Estimates for ideal, clean interfaces

According to estimated r²SCAN+rVV10, HoMg(110) [Pm3̄m] on top of ZrSi₂(001) [Cmcm] has an interfacial work of separation of 2.55 J/m2.
According to estimated r²SCAN+rVV10, the interface between In(101) and CaCO₃(101̄4) (calcite type) (remark: this method failed a lab check: a work of adhesion's change between two substrates) has an interfacial work of separation of 0.4 J/m2.
At the estimated r²SCAN+rVV10 level, Nb₃Al₂C(100) [P4₁32] on top of Ni₂Si(100) [Pnma] shows an interfacial work of separation of 4.74 J/m2.
According to estimated r²SCAN+rVV10, LaNi₂(111) [Fd3̄m] on top of AlN(101̄0) [P6₃mc] (remark: this method failed a lab check: work of separation) has an interfacial work of separation of 2.05 J/m2.
According to estimated r²SCAN+rVV10, TiCoSb(100) [F4̄3m] on top of MgO(100) [Fm3̄m] has an interfacial work of separation of 0.97 J/m2.
According to estimated r²SCAN+rVV10, LiPb(112̄0) [R3̄m] on top of NiSi(011) [Pnma] has an interfacial work of separation of 1.53 J/m2.
According to estimated r²SCAN+rVV10, ScGe(010) [Cmcm] on top of Zr₅Si₃(101̄0) [P6₃/mcm] has an interfacial work of separation of 2.68 J/m2.
According to estimated r²SCAN+rVV10, CoSi(100) [P2₁3] on top of NbAs(001) [I4₁md] has an interfacial work of separation of 4.17 J/m2.
According to estimated r²SCAN+rVV10, I41/amd Mo2N(001) on Fm-3m PbF2(111) (remark: this method failed a lab check: work of separation) has an interfacial work of separation of 1.07 J/m2.
At the estimated r²SCAN+rVV10 level, P4/nmm ZrS(001) on I-42m Cu2ZnGeS4(110) (remark: this method failed a lab check: work of separation) shows an interfacial work of separation of 0.58 J/m2.
At the estimated r²SCAN+rVV10 level, Ibam SiSe2(100) on Pbam Ca2SnO4(010) shows an interfacial work of separation of 0.32 J/m2.
According to estimated r²SCAN+rVV10, TiSi(210) [Pnma] on top of LuPd(110) [Pm3̄m] has an interfacial work of separation of 2.46 J/m2.
According to estimated r²SCAN+rVV10, MnPt(101) [P4/mmm] on top of FeP₂(010) [Pnnm] (remark: this method failed a lab check: work of separation) has an interfacial work of separation of 2.83 J/m2.
According to estimated r²SCAN+rVV10, Ta₅N₆(101̄0) [P6₃/mcm] on top of CsPbF₃(110) [Pm3̄m] (remark: this method failed a lab check: work of separation) has an interfacial work of separation of 1.52 J/m2.
At the estimated r²SCAN+rVV10 level, Tm(101̄0) [P6₃/mmc] on top of WO₃(001) [P4/nmm] (remark: this method failed a lab check: work of separation) shows an interfacial work of separation of 4.11 J/m2.
At the estimated r²SCAN+rVV10 level, P63/mmc Ti3Al(0001) on Pm-3m FeRh(110) shows an interfacial work of separation of 4.15 J/m2.
At the estimated r²SCAN+rVV10 level, the interface between Cr(110) and Ni₂B(112) (CuAl2 type) (remark: this method has passed no lab check, and failed one on pairs that react) shows an interfacial work of separation of 4.52 J/m2.
At the estimated r²SCAN+rVV10 level, Pd₅B₂(100) [C2/c] on top of TaRu(101) [P4/mmm] shows an interfacial work of separation of 3.97 J/m2.
According to estimated r²SCAN+rVV10, NdZn(100) [Pm3̄m] on top of Fe(100) [Im3̄m] has an interfacial work of separation of 3.09 J/m2.
At the estimated r²SCAN+rVV10 level, Ca(100) [Fm3̄m] on top of Pt(110) [Fm3̄m] shows an interfacial work of separation of 4.17 J/m2.
According to estimated r²SCAN+rVV10, TiAl(101) [P4/mmm] on top of Mg₂Si(111) [Fm3̄m] (remark: this method failed a lab check: work of separation) has an interfacial work of separation of 1.49 J/m2.
At the estimated r²SCAN+rVV10 level, Pnma Cr3C2(101) on Pm-3m YPt3(110) shows an interfacial work of separation of 4.26 J/m2.
According to estimated r²SCAN+rVV10, PtSn(101̄0) [P6₃/mmc] on top of Gd₂BiO₂(001) [I4/mmm] has an interfacial work of separation of 2.1 J/m2.
At the estimated r²SCAN+rVV10 level, NbSe₂(0001) [P6₃/mmc] on top of SrCuAs(101̄0) [P6₃/mmc] (remark: this method failed a lab check: work of separation) shows an interfacial work of separation of 0.81 J/m2.